Estimates, from a fitted model

For each compound: ML-estimated melting temperature T_m [K]; ML-estimated bulk modulus B [GPa]
Si₀.₄₃Rb₁.₅₇ | 610, 7.5
CsP₂ | 950, 13.8
La₂Pd [I4/mcm, #140] | 1100, 47.3
Na₂SiCl₆ [P3̄m1, #164] | 580, 15.4
Pd₃Cd | 1500, 152
Sm₂₆Ir₈In₉ | 1300, 64
MgPt₂ | 1800, 174
MgCu | 1000, 69
bromine chloride | 220, 7.5
Pr₆Si₆SnO₂₃ | 1800, 130
Rb18S2H10 | 670, 9.9
YFe₄Si₈ | 1600, 159
MgGa₃ | 590, 55
BrLaTe | 1500, 44.3
LiCuN | 1100, 84
bismuth selenochloride | 800, 30.0
Na₂Se₅ | 580, 17.8
Ce₂PrBr₉ | 1000, 28.6
Na₂Sn(AsS₃)₂ | 750, 24.2
Na2SnCu | 820, 27.5
ScInO₃ | 2400, 181
MgSi | 1200, 61
HoFeGe₂ | 1500, 108
MoH₂O₄ [P2₁2₁2₁, #19] | 570, 26.6
BaV₂Zn₂O₈ | 1400, 61
FPb₃ | 620, 41.9
GaFe₃Br₉ | 680, 15.9
rhodium tribromide [P2₁/c, #14] | 700, 23.0
CaHg₂Ir₄Ni₂ | 1500, 173
Cs2Rb2MnCoBr8 | 760, 14.3
AgSbS | 860, 44.2
fluorine | 78, 4.01